Surrogate-model predictions

compound & functional & remark & work of separation W$_{sep}$ [J/m2] \\
\hline
CaTiO$_3$ (001) (Pnma) with a PdCoO$_2$ (0001) (R$\bar{3}$m) overlayer & ML-r2SCAN+rVV10 & this method failed a lab check: work of separation & 1.9 \\
WS$_2$ (0001) (P6$_3$/mmc) with a DyCl$_3$ (001) (Cmcm) overlayer & ML-r2SCAN+rVV10 & - & 0.19 \\
I41/amd WB(001) on P6/mmm YB2(10-11) & ML-r2SCAN+rVV10 & - & 3.2 \\
Fm-3m HgF2(100) on P4mm PbTiO3(210) & ML-r2SCAN+rVV10 & - & 1.6 \\
NbSi$_2$ (0001) (P6$_2$22) with a VTc (110) (Pm$\bar{3}$m) overlayer & ML-r2SCAN+rVV10 & - & 5.01 \\
Nb$_3$Se$_4$ (10$\bar{1}$0) (P6$_3$/m) with an Ag (111) (Fm$\bar{3}$m) overlayer & ML-r2SCAN+rVV10 & - & 1.23 \\
Im-3m Na(100) on Cmcm VB(111) & ML-r2SCAN+rVV10 & - & 1.23 \\
IrSi (101) (Pnma) with a LaCu$_2$ (10$\bar{1}$1) (P6/mmm) overlayer & ML-r2SCAN+rVV10 & - & 2.84 \\
Pm-3m ThRh3(111) on Pnnm RuP2(010) & ML-r2SCAN+rVV10 & this method failed a lab check: work of separation & 4.23 \\
Ba(110) on Ti-ended CaTiO3(010) (orthorhombic perovskite structure) & ML-r2SCAN+rVV10 & this method failed a lab check: a work of adhesion's change between two substrates & 1.59 \\
Na$_3$OCl (110) (Pm$\bar{3}$m) with a Pt (110) (Fm$\bar{3}$m) overlayer & ML-r2SCAN+rVV10 & this method failed a lab check: work of separation & 1.32 \\
W (110) (Im$\bar{3}$m) with a HoTe (100) (Fm$\bar{3}$m) overlayer & ML-r2SCAN+rVV10 & - & 2.23 \\
RuAl (111) (Pm$\bar{3}$m) with an YZn (100) (Pm$\bar{3}$m) overlayer & ML-r2SCAN+rVV10 & - & 4.49 \\
Co (100) (Fm$\bar{3}$m) with a Li (100) (Im$\bar{3}$m) overlayer & ML-r2SCAN+rVV10 & - & 2.38 \\
I4/mmm Dy2O2Te(101) on P42/mnm MgF2(110) & ML-r2SCAN+rVV10 & - & 0.93 \\
Co$_2$FeAl (110) (Fm$\bar{3}$m) with a NbRh$_3$ (110) (Pm$\bar{3}$m) overlayer & ML-r2SCAN+rVV10 & - & 4.57 \\
CoPt (100) (P4/mmm) with a WTe$_2$ (001) (Pmn2$_1$) overlayer & ML-r2SCAN+rVV10 & - & 1.36 \\
MoC (10$\bar{1}$0) (P$\bar{6}$m2) with an YSi$_2$ (10$\bar{1}$1) (P6/mmm) overlayer & ML-r2SCAN+rVV10 & - & 2.79 \\
R-3m NiCl2(0001) on Fm-3m MgO(100) & ML-r2SCAN+rVV10 & - & 0.41 \\
SiS$_2$ (010) (Ibam) with a GaP (100) (F$\bar{4}$3m) overlayer & ML-r2SCAN+rVV10 & - & 0.31 \\
Fm-3m Al(100) on R3m MoS2(0001) & ML-r2SCAN+rVV10 & this method failed a lab check: work of separation & 0.42 \\
WC (10$\bar{1}$0) (P$\bar{6}$m2) with a Tc (0001) (P6$_3$/mmc) overlayer & ML-r2SCAN+rVV10 & - & 5.55 \\
Ag$_3$PSe$_4$ (010) (Pmn2$_1$) with a NaYS$_2$ (0001) (R$\bar{3}$m) overlayer & ML-r2SCAN+rVV10 & - & 0.45 \\
Bi$_2$O$_3$ (010) (P2$_1$/c) with a MoO$_2$ (100) (P2$_1$/c) overlayer & ML-r2SCAN+rVV10 & this method failed a lab check: work of separation & 0.77 \\
Fm-3m Mg2Ge(110) on Fm-3m KF(100) & ML-r2SCAN+rVV10 & - & 0.55 \\
MgPd (111) (Pm$\bar{3}$m) with a Cu$_3$Al (100) (Pmmn) overlayer & ML-r2SCAN+rVV10 & - & 2.79 \\
ZnTe (100) (F$\bar{4}$3m) with a LaCuO$_3$ (01$\bar{1}$2) (R$\bar{3}$c) overlayer & ML-r2SCAN+rVV10 & this method failed a lab check: work of separation & 1.49 \\
RbDyO$_2$ (10$\bar{1}$4) (R$\bar{3}$m) with a Bi$_2$Ru$_2$O$_7$ (100) (Fd$\bar{3}$m) overlayer & ML-r2SCAN+rVV10 & this method failed a lab check: work of separation & 1.29 \\
TbPO$_4$ (110) (I4$_1$/amd) with a NbN (100) (Fm$\bar{3}$m) overlayer & ML-r2SCAN+rVV10 & this method failed a lab check: work of separation & 1.17 \\
TiIr$_3$ (110) (Pm$\bar{3}$m) with a HfMo$_2$ (100) (Fd$\bar{3}$m) overlayer & ML-r2SCAN+rVV10 & - & 6.12 \\
I4/mmm Rb2CaH4(001) on F-43m InAs(100) & ML-r2SCAN+rVV10 & - & 0.54 \\
CuPd (110) coating on ZnF$_2$ (100) & ML-r2SCAN+rVV10 & this method has passed no lab check, and failed one on pairs that react & 0.53 \\